CdS/In0.4375Al0.5625As0.9375Sb0.0625 on InP(001)
functional: ML-HSE06+SOC
remark: this method failed a lab check
valence band lineup (CdS measured from In0.4375Al0.5625As0.9375Sb0.0625): -1.25 eV

junction between Ga0.375Al0.625Sb and Al0.875In0.125P, strained to InP (001)
functional: ML-HSE06+SOC
remark: this method failed a lab check
valence band lineup (Al0.625Ga0.375Sb measured from In0.125Al0.875P): 1.19 eV

junction between Al0.125In0.875As and Cd0.875Zn0.125S, strained to InAs (001)
functional: ML-HSE06+SOC
remark: this method failed a lab check
valence band lineup (In0.875Al0.125As measured from Zn0.125Cd0.875S): 1.07 eV

junction between Cd0.6875Zn0.3125Te and CdTe, strained to CdTe (110)
functional: ML-HSE06+SOC
remark: this method failed a lab check
valence band lineup (Zn0.3125Cd0.6875Te measured from CdTe): 0.05 eV

junction between In0.5Al0.5As0.875Sb0.125 and Al0.875In0.125Sb, strained to GaSb (110)
functional: ML-HSE06+SOC
remark: this method failed a lab check
valence band lineup (In0.5Al0.5As0.875Sb0.125 measured from In0.125Al0.875Sb): -0.38 eV

junction between Al0.8125In0.1875N and Zn0.8125Mg0.1875O, strained to Cd0.25Zn0.75O (0001)
functional: ML-HSE06+SOC
remark: this method failed a lab check
valence band lineup (In0.1875Al0.8125N measured from Mg0.1875Zn0.8125O): -0.16 eV

junction between GaSb and AlSb0.8125As0.1875, strained to GaSb (001)
functional: ML-HSE06+SOC
remark: this method failed a lab check
valence band lineup (GaSb measured from AlAs0.1875Sb0.8125): 0.54 eV

junction between GaSb and Ga0.9375In0.0625Sb, strained to Al0.6875Ga0.3125Sb (001)
functional: ML-HSE06+SOC
remark: this method failed a lab check
valence band lineup (GaSb measured from In0.0625Ga0.9375Sb): 0.00 eV

junction between Al0.375Ga0.625As0.8125P0.1875 and Ga0.625In0.375As, strained to InP (001)
functional: ML-HSE06+SOC
remark: this method failed a lab check
valence band lineup (Al0.375Ga0.625As0.8125P0.1875 measured from In0.375Ga0.625As): -0.10 eV

Zn0.6875Mg0.3125S0.1875Se0.8125/Al0.4375Ga0.5625As on GaAs(110)
functional: ML-HSE06+SOC
remark: this method failed a lab check
valence band lineup (Zn0.6875Mg0.3125S0.1875Se0.8125 measured from Al0.4375Ga0.5625As): -1.15 eV

junction between Ge and Ge0.1875Si0.8125, strained to Ge (110)
functional: ML-HSE06+SOC
remark: this method failed a lab check
valence band lineup (Ge measured from Si0.8125Ge0.1875): 0.47 eV

junction between Al0.6875In0.3125As and GaAs, strained to Si0.875Sn0.125 (110)
functional: ML-HSE06+SOC
remark: this method failed a lab check
valence band lineup (In0.3125Al0.6875As measured from GaAs): -0.20 eV